Estimates for ideal, clean interfaces

Task: estimate the estimated r2SCAN+rVV10 result for the TaN(10-10) (P-6m2)/orthorhombic CsPbBr3(010) interface (remark: this method failed a lab check: work of separation).
Answer: work of separation 0.4 J/m²

Task: estimate the estimated r2SCAN+rVV10 result for the Ta(100)/Ti2O3(01-12) interface.
Answer: work of separation 2.8 J/m²

Q: What does estimated r2SCAN+rVV10 give for the Yb(111)/NaF(100) interface (remark: this method failed a lab check: work of separation)?
A: The work of separation is 0.4 J/m².

Task: estimate the estimated r2SCAN+rVV10 result for the Sn(101)/hexagonal C(0001) interface.
Answer: work of separation 0.3 J/m²

Task: estimate the estimated r2SCAN+rVV10 result for the Nb5B6(010)/Hf2Si(001) interface.
Answer: work of separation 5 J/m²

Q: What does estimated r2SCAN+rVV10 give for the BaZnO2(10-10)/SnSe2(0001) interface?
A: The work of separation is 0.4 J/m².

Task: estimate the estimated r2SCAN+rVV10 result for the CsF(100)/TiS2(0001) interface.
Answer: work of separation 0.3 J/m²

Task: estimate the estimated r2SCAN+rVV10 result for CuZn(110)/Si2N2O(010) (remark: this method failed its lab check).
Answer: work of separation 1.8 J/m²

Q: What does estimated r2SCAN+rVV10 give for the Sr(10-11)/CaZn2As2(10-11) interface (remark: this method failed a lab check: work of separation)?
A: The work of separation is 1.3 J/m².

Task: estimate the estimated r2SCAN+rVV10 result for Fd-3m LaRu2(100) on Cmcm Pd3Te2(010).
Answer: work of separation 2.9 J/m²

Task: estimate the estimated r2SCAN+rVV10 result for the Ag(111)/YbIn(111) interface.
Answer: work of separation 2 J/m²

Task: estimate the estimated r2SCAN+rVV10 result for Pnma CaSnO3(001) on P-4m2 HgCdTe2(100) [zincblende (110)].
Answer: work of separation 0.6 J/m²